crystal & space group & method & refractive index at 589 nm (along c) \\
\hline
RbYSnBr$_{6}$ & P312, trigonal & ML-r2SCAN+rVV10 shifted to the HSE06 gap & 1.91 \\
ordered Ba$_{0.5}$Ca$_{0.5}$Se$_{0.5}$S$_{0.5}$ & R3m, rhombohedral & ML-r2SCAN+rVV10 shifted to the HSE06 gap & 2.30 \\
LiInF$_{6}$ & R$\bar{3}$, rhombohedral & ML-r2SCAN shifted to the HSE06 gap & 1.59 \\
PuOBr$_{2}$ & Immm, orthorhombic & ML-r2SCAN+rVV10 shifted to the HSE06 gap & 2.19 \\
RaSi$_{2}$H$_{6}$ & R3m, rhombohedral & ML-r2SCAN+rVV10 shifted to the HSE06 gap & 2.10 \\
Cu$_{2}$NiO$_{2}$ & C2/c, monoclinic & ML-r2SCAN+U shifted to the HSE06 gap & 3.03 \\
BaTm$_{2}$S$_{4}$ & Pnma, orthorhombic & ML-r2SCAN+rVV10 shifted to the HSE06 gap & 2.45 \\
Ca$_{2}$CuO$_{2}$Br$_{2}$ & I4/mmm, tetragonal & ML-r2SCAN+rVV10 shifted to the HSE06 gap & 1.89 \\